These calculated values have been blurred a little, so none is exact

* α-quartz SiO2, N occupying one O site with substitutional Al on the Si site as its nearest neighbour: approximate HSE06 binding energy (positive if they attract) (Fermi level at the conduction band's bottom) -1.9 eV